Values estimated by a neural network for known or invented materials (not calculations)

ML-r2SCAN with HSE06 band edges predicts that a Mg antisite on the Na site (Mg_Na) in Na2MgSi [No. 215] (growth conditions giving the lowest defect formation energy) (remark: further charges may be stable) has a formation energy with Fermi level in mid gap of 0.32 eV.

ML-r2SCAN with HSE06 band edges gives the O vacancy (V_O) in Ti(CO3)2 [No. 14] (growth conditions giving the lowest defect formation energy) (remark: further charges may be stable) a formation energy with Fermi level in mid gap of 0.41 eV.

ML-r2SCAN with HSE06 band edges predicts that Mg replacing Al (Mg_Al) in ordered Al2CSe0.5S0.5 [No. 82] (growth conditions giving the lowest defect formation energy) (remark: further charges may be stable) has a formation energy with Fermi level in mid gap of 2.60 eV.

ML-r2SCAN+rVV10 with HSE06 band edges predicts that the As vacancy (V_As) in Sr3ScAs3 [No. 64] (growth conditions giving the lowest defect formation energy) (remark: further charges may be stable) has a formation energy with Fermi level in mid gap of 1.14 eV.

ML-r2SCAN with HSE06 band edges predicts that interstitial Be in Hf2RhIrAs2 [Pm] (in the growth that favours it most) (remark: further charges may be stable) has a formation energy with Fermi level in mid gap of 2.08 eV.

ML-r2SCAN+rVV10 with HSE06 band edges gives a Sb antisite on the Ga site (Sb_Ga) in ordered Ga0.25Al0.75Sb [No. 215] (growth conditions giving the lowest defect formation energy) (remark: further charges may be stable) a formation energy with Fermi level in mid gap of 1.43 eV.

an ML model of the study of a defect (r2SCAN, against HSE06's band edges) predicts that Ge replacing Se (Ge_Se) in Y2MgO2Se2 [No. 115] (remark: further charges may be stable) has a defect's formation energy in mid-gap, under the growth that favours it of 2.12 eV.

ML-r2SCAN+rVV10 with HSE06 band edges gives the Na vacancy (V_Na) in NaYSe2 [No. 166] (growth conditions giving the lowest defect formation energy) (remark: further charges may be stable) a formation energy with Fermi level in mid gap of 0.20 eV.

ML-r2SCAN+rVV10 with HSE06 band edges predicts that vanadium replacing Sb in ordered Ga0.5Al0.5Sb [No. 160] (growth conditions giving the lowest defect formation energy) (remark: further charges may be stable) has a formation energy with Fermi level in mid gap of 2.19 eV.

ML-r2SCAN with HSE06 band edges predicts that a Bi antisite on the Ta site (Bi_Ta) in Sr2BiTaO6 [No. 4] (growth conditions giving the lowest defect formation energy) (remark: further charges may be stable) has a formation energy with Fermi level in mid gap of -0.12 eV.

ML-r2SCAN with HSE06 band edges predicts that Cl replacing O (Cl_O) in K2Mg2Nb4O13 [No. 12] (growth conditions giving the lowest defect formation energy) (remark: further charges may be stable) has a formation energy with Fermi level in mid gap of 0.23 eV.

ML-r2SCAN with HSE06 band edges predicts that N replacing O (N_O) in HfNb3O6 [No. 148] (growth conditions giving the lowest defect formation energy) (remark: further charges may be stable) has a formation energy with Fermi level in mid gap of 0.87 eV.